Neural-network predictions for materials that may not exist:

Formula; Symmetry; Method; Result
LaHfTaIr2; I-4m2; ML-r²SCAN; stiffness coefficient c12 127 GPa
K2MgF2Cl2; I4/mmm; ML-r2SCAN+rVV10 shifted to the HSE06 gap; index of refraction at 589 nm for light polarized perpendicular to the c-axis 1.54